Every entry in this file is a machine-learned estimate of what the listed functional would return, not a calculated or measured result. Some random noise has been added.

What does surrogate r²SCAN+rVV10 give for the work of separation of the NiAl(110)/Y-terminated YB$_2$(11-21) interface after the addition of 7.7 atoms of nitrogen per square nanometre (remark: this method has passed no lab check, and failed one on pairs that react)? 0.7 J/m².
Turning to the interface between Mo(110) and Na$_2$O(111) containing a sheet density of 1.3e15 nitrogen atoms per cm² (remark: this method failed a lab check: a work of adhesion's change between two substrates), the surrogate r²SCAN+rVV10 work of adhesion (energy per area to part the interface into relaxed surfaces, leaving the impurity where the energy is lower) amounts to about 0.60 J/m².
The work of separation (relaxed separated slabs minus the joined interface, per unit area, with the impurity on its preferred side) that surrogate r2SCAN meta-GGA assigns to Sn(100) in contact with β-silicon nitride-type Si$_3$N$_4$(0001) across an interface containing 8.7e14 aluminum atoms per square centimetre (remark: not checked against measurements) is 1.00 J/m².
In the case of the TiN(001)/quartz-type SiO$_2$(0001) boundary decorated with chlorine at a dose of 9.7e14 cm^-2 (remark: not checked against measurements), the work of adhesion (energy per area to part the interface into relaxed surfaces, leaving the impurity where the energy is lower) from surrogate r2SCAN meta-GGA is 0.0 J/m².
Here the relaxed interfacial work of separation for a film of Ni(001) on PtCoO$_2$(01-12) with carbon at a dose of 1.4e15 cm^-2 at the interface (remark: not checked against measurements) is given by surrogate r2SCAN meta-GGA as about 1.0 J/m².
Checked the surrogate r²SCAN+rVV10 work of separation (relaxed separated slabs minus the joined interface, per unit area, with the impurity on its preferred side) for Cu(001) bonded to TaSi$_2$(0001) with a sheet density of 7.6e14 hydrogen atoms per cm² in between (remark: this method has passed no lab check, and failed one on pairs that react) and got about 2.5 J/m².
Our surrogate r²SCAN+rVV10 estimate of the relaxed interfacial work of separation for the Pd(111)-on-OsO$_2$(110) interface carrying a sheet density of 1.0e15 hydrogen atoms per cm² (remark: this method has passed no lab check, and failed one on pairs that react) is about 1.5 J/m².
[surrogate r²SCAN+rVV10] The relaxed interfacial work of separation for Au(111)/zinc blende-type SiC(110) with 11.7 hydrogen atoms per square nanometre between film and substrate (remark: this method failed its lab check) is 0.3 J/m².
Method: surrogate r2SCAN meta-GGA; property: relaxed separation work (lower of the values for leaving the impurity on the film or on the substrate); structure: Sb(0001) in contact with B-terminated ZrB$_2$(0001) across an interface containing oxygen at a coverage of 0.71 ML (remark: not checked against measurements); value: 0.47 J/m².
The surrogate r²SCAN+rVV10 result for the impurity-modified work of separation of the Nb(110)-on-MgO(001) interface carrying hydrogen at 5.7 atoms per nm² (remark: this method failed a lab check: a work of adhesion's change between two substrates) is about 0.71 J/m².
For Ag(111)/YB$_6$(111) with an amount of oxygen equivalent to 1/2 ML between film and substrate (remark: not checked against measurements), the relaxed adhesion energy (work per area to split the interface, minimized over which surface keeps the impurity) expected from surrogate r2SCAN meta-GGA is 0.1 J/m².
The surrogate r²SCAN+rVV10 data give the work of separation for Pd(001)/C-terminated WC(0001) with sulfur at an areal density of 11.4 nm^-2 between film and substrate (remark: this method has passed no lab check, and failed one on pairs that react) as about 1.3 J/m².
